# Values estimated by a neural network for known or invented materials

We ran ML-r²SCAN on Ni6RhIr (space group P-6m2) and found that its magnetisation is 0.86 T.

We ran ML-r²SCAN on Ti16FeCu3Rh20 (space group P4/mmm) and found that its magnetisation is 0.12 T.

When V2Si4S11 (space group P1) is calculated with ML-r2SCAN+U, the magnetisation is 0.02 T.

When CuAgW2O8 (space group P6_3mc) is calculated with ML-r2SCAN+U, the magnetisation is 0.02 T.